SrZnIr3Au in R3m was studied in ML-r²SCAN, where its electrical resistivity at 300 K equals 53 micro-ohm cm.

Cs7KBi4O10 in No. 146 was studied in ML-r²SCAN, where its optical dielectric constant equals 3.3.

Within ML-r2SCAN+rVV10, Te6S2O in P31m is found to have a CBM effective mass of 0.3 m0.

Within ML-r²SCAN, TiV2Cu(001) in No. 99 is found to have a work function of 4.2 eV.